Surrogate-model predictions

| Crystal | Method | Remark | W_sep [J m⁻²] |
|---|---|---|---|
| orthorhombic YGe3(001) deposited on trigonal Nd2O2Se(0001) | ML-estimated r2SCAN+rVV10 | this method failed a lab check: work of separation | 1.17 |
| L12 VRh3(110) deposited on hexagonal Zr(10-10) | ML-estimated r2SCAN+rVV10 | - | 5.62 |
| rhombohedral Sb(0001) deposited on scheelite-type CaWO4(112) | ML-estimated r2SCAN+rVV10 | this method failed a lab check: work of separation | 0.34 |
| CrB-type TaB(111) deposited on fcc Cu(111) | ML-estimated r2SCAN+rVV10 | - | 3.72 |
| Pt(111)/Pd2Si(0001) interface | ML-estimated r2SCAN+rVV10 | this method has passed no lab check, and failed one on pairs that react | 3.52 |
| hexagonal Mg(10-11) deposited on tetragonal MgF2(100) | ML-estimated r2SCAN+rVV10 | this method failed a lab check: work of separation | 0.54 |
| orthorhombic ZrSi(001) deposited on hexagonal BaNiO3(10-10) | ML-estimated r2SCAN+rVV10 | this method failed a lab check: work of separation | 3.12 |
| R3m KNO3(11-20) on I-42d CuGaSe2(101) | ML-estimated r2SCAN+rVV10 | - | 0.39 |
| rhombohedral LiPb(10-11) deposited on orthorhombic InGaN2(100) [wurtzite (11-20)] | ML-estimated r2SCAN+rVV10 | this method failed a lab check: work of separation | 1.85 |
| Pnma CaTiO3(001) on C2/c SrGa4O7(001) | ML-estimated r2SCAN+rVV10 | - | 1.3 |
| rhombohedral Pt3Te4(0001) deposited on cubic GaAs(111)B | ML-estimated r2SCAN+rVV10 | this method failed a lab check: work of separation | 0.51 |
| Pm-3m Sr3SnO(100) on Fm-3m TaN(100) | ML-estimated r2SCAN+rVV10 | - | 1.31 |
| tetragonal WSi2(001) deposited on cubic KZnF3(100) | ML-estimated r2SCAN+rVV10 | this method failed a lab check: work of separation | 1.2 |
| Fm-3m ZrB12(111) on I4/mmm TaNi2(110) | ML-estimated r2SCAN+rVV10 | - | 5.45 |
| R-3m KLaO2(10-14) on C2/c BiVO4(010) | ML-estimated r2SCAN+rVV10 | - | 1.1 |
| oP10-CrB4(001) deposited on tetragonal Ni2B(211) | ML-estimated r2SCAN+rVV10 | - | 4.26 |
| L12 TmIn3(100) deposited on half-Heusler YPtSb(100) | ML-estimated r2SCAN+rVV10 | this method failed a lab check: work of separation | 2.16 |
| tetragonal TaO2(100) deposited on MgCu2-type NdPt2(110) | ML-estimated r2SCAN+rVV10 | - | 1.87 |
| P63mc Ru7B3(0001) on Im-3m Li(110) | ML-estimated r2SCAN+rVV10 | - | 3.08 |
| Im-3m K(111) on P-3m1 SiTe2(0001) | ML-estimated r2SCAN+rVV10 | - | 1.01 |
| hexagonal WC(11-20) deposited on body-centered cubic Na(100) | ML-estimated r2SCAN+rVV10 | - | 1.52 |
| orthorhombic Pd2B(101) deposited on hexagonal WN(0001) | ML-estimated r2SCAN+rVV10 | - | 4.97 |
| rhombohedral Ni3S2(10-11) deposited on body-centered cubic V(100) | ML-estimated r2SCAN+rVV10 | - | 3.59 |
| tetragonal CuAu(001) deposited on tetragonal Ca4As2O(101) | ML-estimated r2SCAN+rVV10 | this method failed a lab check: work of separation | 1.97 |